Estimates for ideal, clean interfaces

{"compound": "film of tetragonal Nb₅Ge₃(110) on monoclinic InTaO₄(010)", "method": "estimated r2SCAN+rVV10", "remark": "this method failed a lab check: work of separation", "work of separation [J/m²]": 2.29}
{"compound": "film of hexagonal Ta₅N₆(0001) on rhombohedral ZnGeO₃(0001)", "method": "estimated r2SCAN+rVV10", "remark": "this method failed a lab check: work of separation", "work of separation [J/m²]": 3.38}
{"compound": "Pnma TiSi(110) on Fm-3m BaTe(100)", "method": "estimated r2SCAN+rVV10", "remark": "this method failed a lab check: work of separation", "work of separation [J/m²]": 0.93}
{"compound": "film of hexagonal NbSi₂(0001) on cubic Ar(111)", "method": "estimated r2SCAN+rVV10", "remark": "this method failed a lab check: work of separation", "work of separation [J/m²]": 0.21}
{"compound": "film of tetragonal MoSi₂(110) on cubic GaP(110)", "method": "estimated r2SCAN+rVV10", "remark": "this method failed a lab check: work of separation", "work of separation [J/m²]": 1.61}
{"compound": "film of cubic YMg(111) on cubic V₃Si(110)", "method": "estimated r2SCAN+rVV10", "work of separation [J/m²]": 2.98}
{"compound": "Pt(001) on top of ζ-Fe2N-structured W₂C(111)", "method": "estimated r2SCAN+rVV10", "remark": "this method has passed no lab check, and failed one on pairs that react", "work of separation [J/m²]": 4.53}
{"compound": "Ag(111) on top of rock salt-structured TaC(110)", "method": "estimated r2SCAN+rVV10", "remark": "this method has passed no lab check, and failed one on pairs that react", "work of separation [J/m²]": 2.76}
{"compound": "Cmcm LaRh(001) on P63/mcm Hf5Ge3(10-10)", "method": "estimated r2SCAN+rVV10", "work of separation [J/m²]": 2.99}
{"compound": "film of hexagonal Pm(0001) on orthorhombic Ru₂Si(001)", "method": "estimated r2SCAN+rVV10", "work of separation [J/m²]": 3.71}
{"compound": "film of cubic ZrIr₃(100) on cubic YZn(100)", "method": "estimated r2SCAN+rVV10", "work of separation [J/m²]": 4.76}
{"compound": "film of marcasite-type NiSb₂(010) on trigonal ZrTe₂(0001)", "method": "estimated r2SCAN+rVV10", "work of separation [J/m²]": 0.37}
{"compound": "film of C15 YPt₂(100) on monoclinic ZrSe₃(001)", "method": "estimated r2SCAN+rVV10", "remark": "this method failed a lab check: work of separation", "work of separation [J/m²]": 1.49}
{"compound": "film of fcc Cu(100) on tetragonal AgIn₅Se₈(001)", "method": "estimated r2SCAN+rVV10", "remark": "this method failed a lab check: work of separation", "work of separation [J/m²]": 1.15}
{"compound": "film of tetragonal CuAu(001) on rhombohedral RbTmS₂(101̄4)", "method": "estimated r2SCAN+rVV10", "remark": "this method failed a lab check: work of separation", "work of separation [J/m²]": 1.41}
{"compound": "film of trigonal Ti₆O(101̄0) on CsCl-type SmRh(110)", "method": "estimated r2SCAN+rVV10", "work of separation [J/m²]": 3.38}
{"compound": "film of fcc Pb(111) on rhombohedral TlBiTe₂(0001)", "method": "estimated r2SCAN+rVV10", "remark": "this method failed a lab check: work of separation", "work of separation [J/m²]": 0.41}
{"compound": "Pnma Cs2S(001) on Pnma SrCaSi(100)", "method": "estimated r2SCAN+rVV10", "work of separation [J/m²]": 0.62}
{"compound": "film of hexagonal Ni₃N(112̄1) on orthorhombic AlGaN₂(110) [wurtzite (10-10)]", "method": "estimated r2SCAN+rVV10", "remark": "this method failed a lab check: work of separation", "work of separation [J/m²]": 2.32}
{"compound": "film of orthorhombic SrCO₃(101) on orthorhombic GeAsSe(001)", "method": "estimated r2SCAN+rVV10", "work of separation [J/m²]": 0.26}
{"compound": "film of fcc Ag(100) on rhombohedral KDyS₂(0001)", "method": "estimated r2SCAN+rVV10", "remark": "this method failed a lab check: work of separation", "work of separation [J/m²]": 0.3}
{"compound": "film of tetragonal SrMoO₄(001) on tetragonal Ca₄Sb₂O(001)", "method": "estimated r2SCAN+rVV10", "work of separation [J/m²]": 0.49}
{"compound": "film of TiSi₂(010) [Cmcm] on orthorhombic CaCl₂(010)", "method": "estimated r2SCAN+rVV10", "remark": "this method failed a lab check: work of separation", "work of separation [J/m²]": 0.6}
{"compound": "film of orthorhombic NiSi(011) on cubic CaO(100)", "method": "estimated r2SCAN+rVV10", "remark": "this method failed a lab check: work of separation", "work of separation [J/m²]": 1.51}
{"compound": "P42/mnm FeF2(110) on P3221 SiO2(10-11)", "method": "estimated r2SCAN+rVV10", "work of separation [J/m²]": 1.74}
{"compound": "film of cubic LaRh₂(110) on hexagonal TaB₂(101̄1)", "method": "estimated r2SCAN+rVV10", "work of separation [J/m²]": 3.3}
{"compound": "film of orthorhombic Pt₃Ge₂(001) on fcc Pt(111)", "method": "estimated r2SCAN+rVV10", "work of separation [J/m²]": 2.84}
{"compound": "film of hexagonal Ta₄AlC₃(0001) on rhombohedral Ti₅Al₂C₃(0001)", "method": "estimated r2SCAN+rVV10", "work of separation [J/m²]": 5.23}
{"compound": "film of orthorhombic ZrTe₅(010) on hexagonal Tc(0001)", "method": "estimated r2SCAN+rVV10", "work of separation [J/m²]": 1.47}
{"compound": "film of D022 NbGa₃(101) on tetragonal Mo₅Ge₃(110)", "method": "estimated r2SCAN+rVV10", "work of separation [J/m²]": 3.58}
{"compound": "film of Ruddlesden-Popper Ba₂ZrS₄(001) on orthorhombic P₂O₅(100)", "method": "estimated r2SCAN+rVV10", "work of separation [J/m²]": 0.31}
{"compound": "film of fcc Pb(100) on cubic Si(100)", "method": "estimated r2SCAN+rVV10", "remark": "this method failed a lab check: work of separation", "work of separation [J/m²]": 1.23}